Neural-network predictions for possibly hypothetical materials (not simulated directly)

## Al2SnS4 (aluminum tin sulfide) (space group I4)
ML-r²SCAN and r²SCAN+rVV10 results
electronic permittivity: 6.3

## BiSb3Te6 (space group C2/m)
ML-DFT-r2SCAN results
electronic permittivity by r2SCAN: 30

## Ca3In4Hg6S12 (space group Pmmm)
ML-DFT-HSE06 results
electronic permittivity: 6.7

## Ba4TcO6 (barium technetium oxide) (space group P4/mmm)
ML-DFT-HSE06 results
electronic permittivity: 4.3

## Al5Ga2Si2Ge4As7 (space group P21/m)
ML-DFT-r2SCAN results
electronic permittivity by r2SCAN: 11

## La3MoS6 (space group P21/c)
ML-DFT-r2SCAN results
electronic permittivity by r2SCAN: 8

## K4TeWO8 (space group P4_2/mnm)
ML-DFT-r2SCAN results
electronic permittivity by r2SCAN: 2.9

## Bi4Ga6O15 (space group P21/m)
ML-DFT-r2SCAN results
electronic permittivity: 4.5

## Li2Mn4BeGa2F18 (space group P4_2)
ML-r²SCAN+U and HSE06 results
electronic permittivity: 2.1

## TcTeO4 (space group P4bm)
ML-DFT-HSE06 results
electronic permittivity: 5.4

## Mg2ZnS3 (magnesium zinc sulfide) (space group Cc)
ML-DFT-r2SCAN results
electronic permittivity by r2SCAN: 4.3

## Sr2YCu2CoO7 (space group Ima2)
ML-DFT-HSE06 results
electronic permittivity: 4.7